Neural-network predictions for materials that may not exist (not calculations):

We ran ML-r²SCAN+U on CaW2O6 (C2/m) and found that its zero-point energy is 68.3 meV/atom.

We ran ML-r²SCAN+rVV10 on K2NaRhBr6 (P-3m1, #164) (at a temperature of 300 K) and found that its heat-capacity-weighted anharmonic linewidth-to-frequency ratio in percent is 7.04.

When Sc11In12Ni4Au12 (Imm2, #44) is calculated with ML-r²SCAN, the interband part of Im ε(ω) at a photon energy of 3 eV is 14.7.

We ran ML-r²SCAN on Sc3Al6V2Fe4Cu8 (P2/m, #10) and found that its density is 5.92 g/cm³.

We ran ML-r²SCAN+SOC on Ba5P2O2 (Ima2, #46) and found that its spin splitting of the conduction band is 0.0 meV.

We ran ML-r²SCAN+SOC on K2PbSeS (P2_1/m, #11) and found that its r2SCAN band gap with spin-orbit coupling is 1.24 eV.

We ran ML-r²SCAN+rVV10 with HSE06 band edges on Fm-3m Na2S(110) on Fd-3m Ge(100), fit 3 and found that its barrier height for electrons going from Ge to Na2S is 0.04 eV.

When AgHf2(PO4)3 (R-3c, #167) is calculated with ML-r²SCAN, the specific heat c_v at 298 K is 0.404 J/g·K.